ML-r2SCAN predicts that the Ag3Fe–a-SiO2 interface (remark: a learned potential made the glass) has an unrelaxed Wad of 0.2 J m⁻².
ML-r2SCAN predicts that largely disordered CaCd on amorphous HfO2 (remark: a learned potential made the glass) has an unrelaxed Wad of 2.8 J m⁻².
ML-r2SCAN gives crystalline Ta3HfN4 on amorphous HfO2 (remark: a learned potential made the glass) an unrelaxed Wad of 1.2 J m⁻².
ML-r2SCAN gives the NiMo–a-HfO2 interface (remark: a learned potential made the glass) an unrelaxed Wad of 2.4 J m⁻².
ML-r2SCAN predicts that the NbZr–a-ZrO2 interface (remark: a learned potential made the glass) has an unrelaxed Wad of 3.9 J m⁻².
ML-r2SCAN predicts that crystalline Cu3Ta on amorphous Al2O3 (remark: a learned potential made the glass) has an unrelaxed Wad of 2.3 J m⁻².
ML-r2SCAN gives the BiHf–a-HfO2 interface (remark: a learned potential made the glass) an unrelaxed Wad of 1.5 J m⁻².
ML-r2SCAN predicts that crystalline Hf3NbN4 on amorphous ZrO2 with 4.5 O/nm² between them (remark: a learned potential made the glass) has an unrelaxed Wad of 5.5 J m⁻².
ML-r2SCAN predicts that the largely disordered Ta3Mg–a-ZrO2 interface (remark: a learned potential made the glass) has an unrelaxed Wad of 3.7 J m⁻².
ML-r2SCAN predicts that the crystalline W3Ti–a-ZrO2 interface (remark: a learned potential made the glass) has an unrelaxed Wad of 3.7 J m⁻².
ML-r2SCAN gives the Ti3Cd–a-ZrO2 interface (remark: a learned potential made the glass) an unrelaxed Wad of 3.4 J m⁻².
ML-r2SCAN gives the crystalline ReTi–a-Al2O3 interface, interfacial oxygen 2 nm⁻² (remark: a learned potential made the glass) an unrelaxed Wad of 3.3 J m⁻².
ML-r2SCAN predicts that IrRu on amorphous SiO2 (remark: a learned potential made the glass) has an unrelaxed Wad of 0.8 J m⁻².
ML-r2SCAN gives crystalline TiZrN2 on amorphous Al2O3 (remark: a learned potential made the glass) an unrelaxed Wad of 1.6 J m⁻².
ML-r2SCAN predicts that the PbRu–a-SiO2 interface (remark: a learned potential made the glass) has an unrelaxed Wad of 0.0 J m⁻².
ML-r2SCAN predicts that the IrW–a-Al2O3 interface (remark: a learned potential made the glass) has an unrelaxed Wad of 2.3 J m⁻².